Estimated by a model fitted to DFT

germanium, P_Ge-S_Ge pair / surrogate HSE06 / binding energy with the Fermi level at the valence band's top 0.17 eV
diamond cubic Si (Fd-3m), As_Si-Na_i complex / surrogate HSE06 / Fermi-level-dependent binding energy at the conduction band's bottom 0.09 eV
crystalline InGaZnO4, with Ga and Zn ordered in rows, aluminum on the gallium site next to titanium on the gallium site / surrogate HSE06 / binding energy, neutral complex from neutral partners 0.04 eV
4H-SiC, La substituting for Si paired with the Na-on-Si substitution at nearest-neighbour distance / ML-estimated HSE06 / energy released by the reaction La_Si(-1) + Na_Si(-3) → La_Si–Na_Si(-4) -0.83 eV
HfO2 (Pca21), Al_Hf-S_O pair / surrogate HSE06 / binding energy (positive if they attract) (Al_Hf(-1) + S_O(+2) → Al_Hf–S_O(+1)) 1.85 eV
rutile TiO2 (P42/mnm), Ga replacing a Ti atom next to a Zr_Ti substitution / surrogate HSE06 / association energy for Ga_Ti(0) + Zr_Ti(0) → Ga_Ti–Zr_Ti(0) 0 eV
α-quartz SiO2, H at an interstitial site next to an extra C atom between lattice sites / ML-HSE06 / fixed-charge binding energy (q = +1) 1.67 eV
monoclinic Ga2O3, interstitial Cu atom and an extra Fe atom between lattice sites side by side / ML-HSE06 / pair binding energy for a Fermi level at the conduction band's bottom 0.46 eV
Hf0.5Zr0.5O2 in hafnia's polar orthorhombic form, with Hf and Zr in alternate (001) planes, P_Zr-W_Hf complex / ML-predicted HSE06 / binding energy of the pair in charge state -4 0.27 eV
rhombohedral LaAlO3, iodine at an oxygen site next to a W_Al substitution / ML-estimated HSE06 / binding energy (positive if they attract) (I_O(+1) + W_Al(+1) → I_O–W_Al(+2)) 0.12 eV
α-Al2O3, nearest-neighbour pair of one Ti atom in place of a host Al atom and Sc substituting for Al / ML-HSE06 / binding energy at E_F = mid-gap 0.13 eV
cubic InP (F-43m), Ca on In's site next to La on In's site / ML-HSE06 / complex binding energy for total charge -1 -0.04 eV
tetragonal rutile SnO2, As occupying one O site as a nearest neighbour of Li at an interstitial site / ML-HSE06 / binding energy of the +6 complex -1.21 eV
monoclinic ZrO2, nearest-neighbour pair of the F_O substitutional defect and one As atom in place of a host O atom / ML-predicted HSE06 / equilibrium binding energy at the host's own trapped hole's level -0.94 eV
ceria (CeO2) (Fm-3m), substitutional C on the O sublattice paired with Mg on the Ce site / surrogate HSE06 / binding energy associated with C_O(+6) + Mg_Ce(0) → C_O–Mg_Ce(+6) 1.81 eV
wurtzite AlN, Sc replacing an Al atom beside Be at an Al site / ML-predicted HSE06 / binding energy (attraction positive) for Be_Al(0) + Sc_Al(0) → Be_Al–Sc_Al(0) 0.12 eV
orthorhombic Si2N2O, P occupying one O site with Na substituting for Si as its nearest neighbour / ML-predicted HSE06 / binding energy for Na_Si(+1) + P_O(+1) → Na_Si–P_O(+2) 5.41 eV
rutile GeO2, nearest-neighbour configuration of Si occupying one O site and Ca occupying one Ge site / ML-predicted HSE06 / binding energy associated with Ca_Ge(-2) + Si_O(+2) → Ca_Ge–Si_O(0) 2.59 eV
zinc-blende ZnS (F-43m), N substituting for S as a nearest neighbour of an interstitial Cu atom / ML-HSE06 / binding energy (positive if they attract) (Fermi level at the conduction band's bottom) 0.18 eV
bixbyite In2O3, W occupying one In site and one Y atom in place of a host In atom side by side / surrogate HSE06 / neutral complex dissociation energy 0.1 eV
h-BN (P63/mmc), Ba_B-Cu_B complex / surrogate HSE06 / binding energy (positive if they attract) (between neutral defects) 2.17 eV
zinc-blende CdTe (F-43m), Ge on Cd's site next to a vacancy of Cd / ML-estimated HSE06 / binding energy of the pair in charge state -2 0.2 eV
rock-salt MgO, nearest-neighbor pair of substitutional Na on the Mg sublattice and C substituting for O / surrogate HSE06 / binding energy (positive if they attract) (between neutral defects) 2.76 eV
β-Si3N4, nearest-neighbour pair of the Ba_Si substitutional defect and a single Si vacancy / ML-estimated HSE06 / neutral binding energy 4.19 eV